Surrogate-model predictions for materials that may not exist (not first-principles results)

ML-r2SCAN+rVV10 shifted to the HSE06 gap run on KCaRhCl6 (R-3m) finished: zero-frequency electronic birefringence Δn(0) = 0.03
ML-r2SCAN shifted to the HSE06 gap run on tetragonal Al2 Ba3 O6 (I4/mmm) finished: zero-frequency electronic birefringence Δn(0) = 0.04
ML-r2SCAN+rVV10 shifted to the HSE06 gap run on SiCl4 (P21/c) finished: zero-frequency electronic birefringence Δn(0) = 0.009
ML-r2SCAN shifted to the HSE06 gap run on orthorhombic Hf1 Sn1 Te4 (Cmc21) finished: zero-frequency electronic birefringence Δn(0) = 0.5
ML-r2SCAN shifted to the HSE06 gap run on rhombohedral Mo3 O8 Rb3 Tl1 (R-3m) finished: zero-frequency electronic birefringence Δn(0) = 0.3
ML-r2SCAN shifted to the HSE06 gap run on monoclinic Ga1 O6 Re1 Sr2 (P21/c) finished: zero-frequency electronic birefringence Δn(0) = 0.4
ML-r2SCAN+U shifted to the HSE06 gap run on orthorhombic Mg1 Se4 Ti2 (Pnma) finished: zero-frequency electronic birefringence Δn(0) = 0.3
ML-r2SCAN+U shifted to the HSE06 gap run on monoclinic gadolinium chromate(V) (Pm) finished: zero-frequency electronic birefringence Δn(0) = 0.18
ML-r2SCAN+rVV10 shifted to the HSE06 gap run on monoclinic I6 K1 Li1 Sn1 (P21) finished: zero-frequency electronic birefringence Δn(0) = 0.06
ML-r2SCAN shifted to the HSE06 gap run on monoclinic La1 Na2 Pu1 Te4 (P2/m) finished: zero-frequency electronic birefringence Δn(0) = 0.20
ML-r2SCAN+rVV10 shifted to the HSE06 gap run on rhombohedral Ag1 S1 Te1 Y1 (R-3m) finished: zero-frequency electronic birefringence Δn(0) = 0.03
ML-r2SCAN+rVV10 shifted to the HSE06 gap run on monoclinic Ba3 Bi1 Br14 Pb1 Pu1 (C2) finished: zero-frequency electronic birefringence Δn(0) = 0.027
ML-r2SCAN+U shifted to the HSE06 gap run on orthorhombic Br3 Cd1 Na1 (Pnma) finished: zero-frequency electronic birefringence Δn(0) = 0.014
ML-r2SCAN+rVV10 shifted to the HSE06 gap run on orthorhombic Br3 Ca2 Cl4 Rb3 (Immm) finished: zero-frequency electronic birefringence Δn(0) = 0.012
ML-r2SCAN shifted to the HSE06 gap + spin-orbit coupling run on orthorhombic Al1 Nb1 O4 (Cmcm) finished: zero-frequency electronic birefringence Δn(0) = 0.09
ML-r2SCAN+rVV10 shifted to the HSE06 gap run on orthorhombic Cu1 I1 P4 Se4 (Cmce) finished: zero-frequency electronic birefringence Δn(0) = 0.26
ML-r2SCAN shifted to the HSE06 gap run on Cs2AlI5 (P4/mmm) finished: zero-frequency electronic birefringence Δn(0) = 0.027
ML-r2SCAN+U shifted to the HSE06 gap run on BaPbCoF7 (P2/c) finished: zero-frequency electronic birefringence Δn(0) = 0.04
ML-r2SCAN+rVV10 shifted to the HSE06 gap run on monoclinic Ga2 I8 Si1 (C2/m) finished: zero-frequency electronic birefringence Δn(0) = 0.17
ML-r2SCAN shifted to the HSE06 gap run on RbPa(AsO4)2 (P-3m1) finished: zero-frequency electronic birefringence Δn(0) = 0.04
ML-r2SCAN+rVV10 shifted to the HSE06 gap run on Ge2TeS4 (I4/m) finished: zero-frequency electronic birefringence Δn(0) = 0.4
ML-r2SCAN+U shifted to the HSE06 gap run on monoclinic Ce1 O16 Ti7 (Cm) finished: zero-frequency electronic birefringence Δn(0) = 0.08
ML-r2SCAN+rVV10 shifted to the HSE06 gap run on monoclinic Cs1 In1 P2 Se7 (C2) finished: zero-frequency electronic birefringence Δn(0) = 0.18
ML-r2SCAN shifted to the HSE06 gap run on Nd2GeO4(CO3) (P-1) finished: zero-frequency electronic birefringence Δn(0) = 0.07